# Estimates from a network trained on simulations for materials that may not exist (not simulated directly)

We ran ML-r2SCAN+D3 on amorphous Ge25Si9S62Te4 (remark: a learned potential made the glass) and found that its predicted band gap excluding tail states is 2.2 eV.
We ran ML-r²SCAN on Mo6As4P2O33 (space group Pnma, #62) and found that its incompressibility is 32 GPa.
When CaAlCuB2F14 (space group R-3, #148) is calculated with ML-r2SCAN+rVV10, the incompressibility is 28 GPa.
We ran ML-HSE06 with spin–orbit coupling on the InAlAs (In fraction 0.3125)/In0.4375Al0.5Ga0.0625As heterojunction, (110) orientation, at the in-plane lattice constant of In0.375Al0.625As (remark: this method failed a lab check) and found that its conduction band lineup (In0.4375Al0.5Ga0.0625As measured from In0.3125Al0.6875As) is -0.2 eV.
When a pair of Sn_Co and Co_Sn antisite defects in CoSn4 (space group Ccce, #68) (charge: 0) is calculated with ML-r²SCAN, the antisite pair formation energy (nearby sites) is 2.4 eV.
When amorphous Al51Sc41Si8 oxide is calculated with ML-HSE (remark: a learned potential made the glass), the predicted E_g (with band tails) is 5.4 eV.
We ran ML-GGA-PBEsol on Hf4Zr3Sc2Sn5C4 (space group R-3m, #166) and found that its incompressibility is 127 GPa.
We ran ML-r2SCAN+rVV10 on Zn (0001) bonded to Si-terminated W5Si3 (110) (remark: this method failed a lab check) and found that its work of separation (WoS) is 1.6 J m-2.
When Ba3Au2Al2 (space group Immm, #71) is calculated with ML-r²SCAN, the rigidity modulus is 10 GPa.
When amorphous Y62Hf38 oxide is calculated with ML-r2SCAN+rVV10 (remark: a learned potential made the glass), the formation energy E_f is -3.8 eV/atom.
We ran ML-r²SCAN on Sn and Ni on each other's sites in NiSn (space group Pnma) (charge: 0) and found that its antisite pair formation energy (nearby sites) is 2.8 eV.
When a-In-Te-S (35 at.% Te and 27 at.% S, balance In) is calculated with ML-r2SCAN with HSE06's shift (remark: a learned potential made the glass; this method failed a lab check), the predicted optical band gap (Tauc) is 1.0 eV.
When La6Ti2Si4S6O15 (space group I4/mmm, #139) is calculated with ML-HSE, the high-frequency dielectric constant ε_∞ is 4.6.
When a film of AuSn (10-11) [P6_3/mmc] on Sc2O3 (100) [Ia-3] is calculated with ML-r2SCAN+rVV10 (remark: this method failed a lab check), the work of interfacial separation is 1.2 J m-2.
When Ta4Al9V3Ge2O32 (space group R-3, #148) is calculated with ML-HSE06, on the structure from r2SCAN+U, the high-frequency dielectric constant ε_∞ is 4.0.
We ran ML-r2SCAN+rVV10 on the (001) surface of Ni7PdAl16S32 (space group C2/m) and found that its ionization potential (IP) is 4.8 eV.